Estimates for ideal, clean interfaces

According to ML-estimated r²SCAN+rVV10, Pm3̄m SmRh(100) deposited on R3̄c Al₂O₃(0001) (remark: this method failed a lab check: work of separation) has a work of separation W_sep of 2.2 J m-2. According to ML-estimated r²SCAN+rVV10, Fm-3m PbTe(100) on P42/mnm MgSb2O6(100) has a work of separation W_sep of 0.7 J m-2. At the ML-estimated r²SCAN+rVV10 level, Fe(110) on LiGaO2(100) (β-NaFeO2 structure) (remark: this method failed a lab check: a work of adhesion's change between two substrates) shows a work of separation W_sep of 2 J m-2. At the ML-estimated r²SCAN+rVV10 level, I41/amd Sn(110) on Pmmn Ag3Sn(100) shows a work of separation W_sep of 1.3 J m-2. At the ML-estimated r²SCAN+rVV10 level, Cm ScAl₃N₄(010) [wurtzite (11-20)] deposited on Pbam Ca₂SnO₄(010) shows a work of separation W_sep of 1.8 J m-2. According to ML-estimated r²SCAN+rVV10, I4₁md TaP(001) deposited on P3̄m1 Pr₂O₃(0001) (remark: this method failed a lab check: work of separation) has a work of separation W_sep of 2.4 J m-2. At the ML-estimated r²SCAN+rVV10 level, P3̄m1 SiTe₂(101̄0) deposited on P6₃/mmc SrAgP(0001) (remark: this method failed a lab check: work of separation) shows a work of separation W_sep of 1.1 J m-2. According to ML-estimated r²SCAN+rVV10, I4/mcm Ta2Si(101) on Fm-3m LiF(100) (remark: this method failed a lab check: work of separation) has a work of separation W_sep of 0.5 J m-2. At the ML-estimated r²SCAN+rVV10 level, Fm3̄m RbI(110) deposited on C2/c SrAl₄O₇(001) shows a work of separation W_sep of 0.7 J m-2. According to ML-estimated r²SCAN+rVV10, Ga(010) in contact with Sn-ended 211 MAX-structured Ti₂SnC(0001) (remark: this method has passed no lab check, and failed one on pairs that react) has a work of separation W_sep of 1.7 J m-2. At the ML-estimated r²SCAN+rVV10 level, Fd3̄m LaNi₂(110) deposited on Pm3̄m FeNi₃(100) shows a work of separation W_sep of 3.6 J m-2. According to ML-estimated r²SCAN+rVV10, P6̄m2 TaN(112̄0) deposited on Pm3̄m YZn(110) has a work of separation W_sep of 4 J m-2. At the ML-estimated r²SCAN+rVV10 level, Fm-3m Ir2P(110) on Fm-3m Co(100) shows a work of separation W_sep of 3.8 J m-2. According to ML-estimated r²SCAN+rVV10, Pm3̄n Nb₃Ge(100) deposited on Fm3̄m Th(110) has a work of separation W_sep of 3.3 J m-2. According to ML-estimated r²SCAN+rVV10, P2₁/m HfTe₃(001) deposited on P6₃mc PbI₂(0001) [4H polytype] (remark: this method failed a lab check: work of separation) has a work of separation W_sep of 0.2 J m-2. According to ML-estimated r²SCAN+rVV10, Fm3̄m YH₂(111) deposited on P3̄m1 SnS₂(0001) (remark: this method failed a lab check: work of separation) has a work of separation W_sep of 2.1 J m-2. At the ML-estimated r²SCAN+rVV10 level, P4/mmm CoPt(101) deposited on I4/mmm TaNi₂(112) shows a work of separation W_sep of 4.3 J m-2. According to ML-estimated r²SCAN+rVV10, I4/m Zr5Te4(110) on Fm-3m NaH(100) (remark: this method failed a lab check: work of separation) has a work of separation W_sep of 0.6 J m-2. According to ML-estimated r²SCAN+rVV10, P6₃/mmc Ti₃SiC₂(0001) deposited on Pm3̄m ScPt(111) has a work of separation W_sep of 3.7 J m-2. According to ML-estimated r²SCAN+rVV10, P6₃/mmc PtSb(101̄1) deposited on P6₃mc CdS(101̄0) (remark: this method failed a lab check: work of separation) has a work of separation W_sep of 1.2 J m-2. According to ML-estimated r²SCAN+rVV10, I4/mcm TiSb₂(101) deposited on Fdd2 Y₃Ge₅(010) has a work of separation W_sep of 1.5 J m-2. At the ML-estimated r²SCAN+rVV10 level, Pnma Pd3B(001) on Cmcm ScGe(001) shows a work of separation W_sep of 2.7 J m-2. According to ML-estimated r²SCAN+rVV10, Os(0001) on Ta3N5(011) (pseudobrookite structure) (remark: this method failed its lab check) has a work of separation W_sep of 2 J m-2. According to ML-estimated r²SCAN+rVV10, Cmcm Fe3Al2Si4(010) on P63/mmc InSe(0001) (remark: this method failed a lab check: work of separation) has a work of separation W_sep of 1.2 J m-2. At the ML-estimated r²SCAN+rVV10 level, Im-3m Na(110) on P6/mmm LaZn5(0001) shows a work of separation W_sep of 1.2 J m-2. At the ML-estimated r²SCAN+rVV10 level, P4/nmm InBi(001) on Fm-3m Ag(110) shows a work of separation W_sep of 1.1 J m-2. According to ML-estimated r²SCAN+rVV10, P2₁3 RhSi(110) deposited on Fm3̄m Ca(100) has a work of separation W_sep of 2.4 J m-2. According to ML-estimated r²SCAN+rVV10, I4̄ Ni₃P(110) deposited on R3̄m Bi₂Te₂Se(0001) (remark: this method failed a lab check: work of separation) has a work of separation W_sep of 0.8 J m-2. At the ML-estimated r²SCAN+rVV10 level, Fm-3m Ag(111) on R-3m NaHF2(11-20) (remark: this method failed a lab check: work of separation) shows a work of separation W_sep of 0.4 J m-2. At the ML-estimated r²SCAN+rVV10 level, C2/m Ni₃Sn₄(100) deposited on P4/nmm BaZrN₂(001) (remark: this method failed a lab check: work of separation) shows a work of separation W_sep of 2 J m-2. According to ML-estimated r²SCAN+rVV10, P3̄m1 Ta₂C(0001) deposited on Pm3̄m HoTl(100) has a work of separation W_sep of 3.4 J m-2. According to ML-estimated r²SCAN+rVV10, Pnma TiB(001) on P42/mnm IrO2(110) has a work of separation W_sep of 6.5 J m-2.